Tm6YP3S6 (R32, #155), Y hopping between interstitial positions, ion charge: 2, path: the easiest
functional: ML-HSE06 on a learned potential's paths
migration barrier: 1.80 eV

BaSrMgAsP (Cmc21)
functional: ML-r2SCAN and r2SCAN+rVV10
high-frequency dielectric constant ε∞: 7.48

Ca8Al9Ag16Ir3 (Immm, #71)
functional: ML-r2SCAN meta-GGA
modulus of rigidity: 31.3 GPa

Ba2RuO3 (Immm), (001) surface
functional: ML-r2SCAN+rVV10
surface formation energy: 0.66 J m⁻²

Bi2MgO6(110) [P4_2/mnm] on ScTaS4(010) [P2/c]
functional: ML-r2SCAN+rVV10 with HSE06 band edges
valence band lineup (Bi2MgO6 measured from ScTaS4): -1.56 eV

B13H19N3O5 (P2_1, #4)
functional: ML-HSE06 hybrid DFT
predicted E_gap: 5.42 eV

Ga in W at 600 K
functional: ML-r2SCAN meta-GGA
Gibbs free energy of grain boundary segregation: -1.00 eV

a-SiAlTaOx (Si:Al:Ta = 38:32:30)
functional: an ML model of a learned potential
density ρ: 3.92 g/cc